Estimates, from a fitted model

Cr0.79Ta0.21O2 has an ML-estimated elastic constant C33 of 655 gigapascals.